## SrBiAlO4 [Cmcm], (010) surface
ML-r²SCAN results
valence band maximum below the vacuum level: 4.76 eV

## F4 Hf1 Mg1 O2 Rb2 (1 1 1) surface [P4/mmm, #123]
ML-r²SCAN results
valence band maximum below the vacuum level: 4.47 eV

## Lu2 O3 (1 1 1) surface [Ia-3, #206]
ML-r2SCAN+rVV10 results
valence band maximum below the vacuum level: 5.70 eV

## Bi2 Cs3 La1 S6 (1 0 2) surface [C2/m, #12]
ML-r2SCAN+rVV10 results
valence band maximum below the vacuum level: 4.36 eV

## K6Ac2BiS24 [P-1], (1-11) surface
ML-r2SCAN+rVV10 results
valence band maximum below the vacuum level: 4.62 eV

## Hf2 O6 Sn1 (1 0 0) surface [C2/c, #15]
ML-r2SCAN+rVV10 results
valence band maximum below the vacuum level: 7.35 eV

## Bi1 Nd1 O1 S2 (1 0 0) surface [P21/m, #11]
ML-r2SCAN+rVV10 results
remark: 4f levels left out
valence band maximum below the vacuum level: 5.34 eV

## O4 S1 Sr1 (0 0 1) surface [I41/a, #88]
ML-r2SCAN+rVV10 results
valence band maximum below the vacuum level: 7.30 eV

## K2RuSi3O9 [P63/m], (10-10) surface
ML-r²SCAN results
valence band maximum below the vacuum level: 4.60 eV

## Ag2 As1 Rb1 Se4 (1 0 0) surface [I-42m, #121]
ML-r2SCAN+rVV10 results
valence band maximum below the vacuum level: 5.11 eV

## Cl2 Mg1 (0001) surface [P-3m1, #164]
ML-r2SCAN+rVV10 results
valence band maximum below the vacuum level: 8.44 eV

## Br1 Mo1 O4 Sm1 (1 0 -1) surface [C2/m, #12]
ML-r²SCAN results
remark: 4f levels left out
valence band maximum below the vacuum level: 7.50 eV